Estimated by a model fitted to DFT

Task: estimate the ML-estimated r2SCAN+rVV10 result for cubic Laves phase ScNi2 (110)/cubic Co2MnSi (110).
Answer: work of separation per unit area 4.06 J m-2

Task: estimate the ML-estimated r2SCAN+rVV10 result for face-centered cubic Au (110)/cubic LuPd (100).
Answer: work of separation per unit area 3.87 J m-2

Task: estimate the ML-estimated r2SCAN+rVV10 result for Pnma PdGe(111) on Pm-3m MgAg(110).
Answer: work of separation per unit area 2.19 J m-2

Q: What does ML-estimated r2SCAN+rVV10 give for Sc(0001) on Sr2TiO4(001) (K2NiF4 structure) (remark: this method failed a lab check: a work of adhesion's change between two substrates)?
A: The interface separation energy is 1.75 J m-2.

Q: What does ML-estimated r2SCAN+rVV10 give for Pm-3m PrCd(111) on Fm-3m RbBr(110) (remark: this method failed a lab check: work of separation)?
A: The work of separation per unit area is 0.5 J m-2.

Task: estimate the ML-estimated r2SCAN+rVV10 result for CrSi2-type TaGe2 (10-11)/tetragonal FePt (001).
Answer: work of separation per unit area 4.11 J m-2

Task: estimate the ML-estimated r2SCAN+rVV10 result for trigonal HfTe2 (0001)/monoclinic Nb2Se (001).
Answer: work of separation per unit area 0.56 J m-2

Q: What does ML-estimated r2SCAN+rVV10 give for tetragonal YSi2 (001)/orthorhombic Cu3Sn (100)?
A: The work of separation per unit area is 2.05 J m-2.

Q: What does ML-estimated r2SCAN+rVV10 give for cubic TaN (100)/orthorhombic SrSn (111)?
A: The work of separation per unit area is 1.13 J m-2.

Q: What does ML-estimated r2SCAN+rVV10 give for cubic HoTe (100)/cubic ZrB12 (100)?
A: The work of separation per unit area is 1.93 J m-2.

Task: estimate the ML-estimated r2SCAN+rVV10 result for hexagonal BaAg5 (10-10)/trigonal La2O3 (0001) (remark: this method failed a lab check: work of separation).
Answer: work of separation per unit area 0.75 J m-2

Task: estimate the ML-estimated r2SCAN+rVV10 result for Fm-3m LaN(100) on F-43m AlAs(100).
Answer: work of separation per unit area 1.56 J m-2

Q: What does ML-estimated r2SCAN+rVV10 give for trigonal CaZn2P2 (10-11)/rhombohedral InF3 (01-12)?
A: The work of separation per unit area is 0.79 J m-2.

Task: estimate the ML-estimated r2SCAN+rVV10 result for cubic TmAu (111)/hexagonal WC (11-20).
Answer: work of separation per unit area 3.42 J m-2

Task: estimate the ML-estimated r2SCAN+rVV10 result for I41/amd Sn(101) on I4/mmm Hf3Te2(001).
Answer: work of separation per unit area 0.42 J m-2

Task: estimate the ML-estimated r2SCAN+rVV10 result for hexagonal Ho (0001)/cubic Laves phase MgCu2 (111).
Answer: work of separation per unit area 3.16 J m-2

Task: estimate the ML-estimated r2SCAN+rVV10 result for FeB-type TiB (210)/tetragonal TiSb2 (101).
Answer: work of separation per unit area 2.58 J m-2

Task: estimate the ML-estimated r2SCAN+rVV10 result for cubic ThN (110)/cubic CoSi (110).
Answer: work of separation per unit area 2.47 J m-2

Q: What does ML-estimated r2SCAN+rVV10 give for I4/mmm In(101) on R-3c Zr3O(11-23)?
A: The work of separation per unit area is 2.65 J m-2.

Q: What does ML-estimated r2SCAN+rVV10 give for cubic RuAl (111)/orthorhombic GeS (100) (remark: this method failed a lab check: work of separation)?
A: The work of separation per unit area is 3.22 J m-2.

Task: estimate the ML-estimated r2SCAN+rVV10 result for P63/mmc Ru(10-10) on Pnma BiCuS2(001) (remark: this method failed a lab check: work of separation).
Answer: work of separation per unit area 2.33 J m-2

Q: What does ML-estimated r2SCAN+rVV10 give for orthorhombic ZrPtGe (100)/tetragonal Ta2Si (101)?
A: The work of separation per unit area is 3.69 J m-2.

Q: What does ML-estimated r2SCAN+rVV10 give for hexagonal MgB2 (10-11)/cubic SnTe (111) (remark: this method failed a lab check: work of separation)?
A: The work of separation per unit area is 0.91 J m-2.

Task: estimate the ML-estimated r2SCAN+rVV10 result for the Cu (111)/Al2SiO5 (101) interface (remark: this method failed a lab check: a work of adhesion's change between two substrates).
Answer: interface separation energy 0.88 J m-2

Q: What does ML-estimated r2SCAN+rVV10 give for CaCu5-type YCo5 (0001)/cubic PbSe (111) (remark: this method failed a lab check: work of separation)?
A: The work of separation per unit area is 1.74 J m-2.

Task: estimate the ML-estimated r2SCAN+rVV10 result for cubic Tl2PtCl6 (100)/cubic SiC2N4 (100).
Answer: work of separation per unit area 0.83 J m-2

Task: estimate the ML-estimated r2SCAN+rVV10 result for face-centered cubic Au (100)/tetragonal Mo3B2 (201).
Answer: work of separation per unit area 3.16 J m-2

Task: estimate the ML-estimated r2SCAN+rVV10 result for I4/mmm In(001) on Pm-3m MgAu(110).
Answer: work of separation per unit area 1.4 J m-2

Task: estimate the ML-estimated r2SCAN+rVV10 result for cubic Laves phase YNi2 (111)/CrSi2-type TaGe2 (0001).
Answer: work of separation per unit area 3.34 J m-2

Task: estimate the ML-estimated r2SCAN+rVV10 result for face-centered cubic Pb (100)/B2 PrCd (100).
Answer: work of separation per unit area 1.72 J m-2

Q: What does ML-estimated r2SCAN+rVV10 give for NaCl-type LaBi (100)/cubic TaC (100)?
A: The work of separation per unit area is 1.13 J m-2.

Q: What does ML-estimated r2SCAN+rVV10 give for tetragonal CoPt (001)/hexagonal ZnO (0001)B (remark: this method failed a lab check: work of separation)?
A: The work of separation per unit area is 2.5 J m-2.